Neural-network predictions for materials that may not exist.

ML-r2SCAN+rVV10 gives PtS₂Cl₆ in P1̄ a mh* of 2.93 m0. ML-r2SCAN gives NiYGaO4 in Pnma a mh* of 3.7 m0.